Machine-learning estimates, not calculations

Formula, Symmetry, System, Functional, Result
3C-SiC, -, Al_C-H_Si pair, estimated HSE06, binding energy for all-neutral constituents 4.02 eV
hafnon (HfSiO4), -, Mo_Si-Cu_i pair, ML-predicted HSE06, neutral-state association energy 1.86 eV
rhombohedral LaAlO3, R-3c, Ni at a site normally held by Al next to the V_Al defect, ML-estimated HSE06, binding energy (Fermi level at mid-gap) -0.32 eV
hexagonal GaN, -, complex of B on the Ga site and a C_i interstitial, estimated HSE06, pair binding energy for a Fermi level at the valence band's top 2.21 eV